Approximate values from a learned model for known or invented materials (not simulated directly).

ML-r²SCAN+rVV10 gives Sr2VN3 [Cmce] an elastic shear modulus of 48.3 GPa. ML-r2SCAN predicts that GaCu₃Te₂I₂ [P4̄m2] has a K0 of 47.5 GPa. ML-r2SCAN predicts that Sn₂Mg₂Sr [P2₁/m] has an estimated band gap of 0.00 eV. ML-PBEsol predicts that GaCe₃(303̄1) surface [P6₃/mmc] has a surface energy σ of 1.09 J m-2. ML-r2SCAN gives Co₅Si(310) surface [C2/m] a work function of 4.88 eV. an ML model of a learned potential gives amorphous Mg41Si36Sc16Al7 oxide a mass density of 2.88 g cm⁻³. ML-r2SCAN predicts that the (100) surface of Ba5OSe4 [I4] has a surface energy σ of 0.34 J m-2. ML-r2SCAN gives MnMo₆V₅ [Immm] a K0 of 216 GPa. ML-r2SCAN predicts that Sr23MgHf4O32 [Amm2] (at 300 K) has a lattice contribution to thermal conductivity in the isotopically pure limit of 3.6 W m⁻¹ K⁻¹. ML-r2SCAN gives the a-SiO₂/a-HfO₂ heterostructure with a ternary oxide interlayer of 75 cation% Na and 25 cation% Be (remark: a learned potential made the glass; this method failed a lab check; the HfO2 is largely crystalline) a threshold voltage shift ΔVth of -1.317 V. ML-r²SCANh predicts that Cd₇Cu₁₆GeSi₈Se₂₄S₈ [Cm] (remark: without LO-TO splitting) has an ω_max(Γ) of 488 cm-1. ML-r²SCAN+rVV10 predicts that PbCaSr₂S₄ [R3m] has an elastic shear modulus of 33.6 GPa.